Estimates, from a fitted model

For each compound: ML-estimated highest phonon frequency [meV]; ML-estimated thermal conductivity κ [W/(m K)]; ML-estimated Debye temperature [K]; ML-estimated volume per atom [Å³]
K2LiMn(ON)6: 203 1.49 300 13.76
Rb2SrGeO4: 94.3 1.46 280 18.10
MgSn3O6: 91.2 4.13 400 13.08
Sb1.5As0.5Te3 (space group #166): 21.9 0.99 170 30.9
Dy0.32VBi0.68O4: 112 1.64 330 13.82
ScInO3: 79.8 13.5 510 12.48
Ca3PF3 (space group #221): 44.2 4.19 480 18.23
CuPt1.47Rh0.53Se4: 31.4 1.79 210 19.69
KZnSi2 (space group #131): 55.6 3.87 320 24.2
Ag2W0.9Mo0.1O4: 115 0.83 170 14.41
CrCoPO: 70.9 5.8 450 11.23
K2ZnW2O8: 122 1.43 250 17.06
K2Be4Al4O11: 129 4.72 640 11.50
Ba2Sr6Mg2Sn5: 24.4 0.76 200 35.7
La3Zn6Mo3As9P4: 45.4 2.06 310 20.0
Nd2Al4O9: 108 7.5 630 11.23
Ba0.05Sr4.95Nb5O17: 107 1.40 420 13.67
RbVOF4: 129 1.04 220 15.77
Na3Al2BiO6: 97.4 1.98 400 13.43
CaH2SeO5: 270 1.91 400 11.47
Ba3Si0.85Ge0.15I2 (space group #70): 25.4 0.55 150 43.2
CaIr0.68Rh0.32O3: 84.5 3.23 400 11.35
CdTiS3: 48.0 1.16 280 20.3
K2O3: 115 1.70 280 17.85
BaCaS7V2: 59.7 0.75 260 22.5
Mg3In1.8Co0.2O6: 83.1 7.3 540 11.36
LiBr0.4I0.6: 22.3 0.86 210 25.0
cesium tetrafluorobromate: 67.9 0.57 140 20.7
Ag2MnSiS4: 64.2 0.58 240 21.2
TaO1.92Se0.08: 93.6 3.13 420 12.11
EuB2Ir3: 72.0 13.8 330 13.65
CdSnTe4Ag2: 22.8 1.03 160 32.6